| compound | space group | system | theory | four phonon percent of heat carrying phonons scattering |
|---|---|---|---|---|
| Ba2MnAs2 | Ibam | at 300 K | ML-r2SCAN+rVV10 | 6 |
| Ge3HfS6 | R3 | at 300 K | ML-DFT-r2SCAN | 10 |
| rhombohedral PtZnO3 | R3c, no. 161 | calculated at 300 K | ML-DFT-r2SCAN | 8 |
| orthorhombic Ca3GeH2 | Cmcm, no. 63 | calculated at 300 K | ML-DFT-r2SCAN | 12 |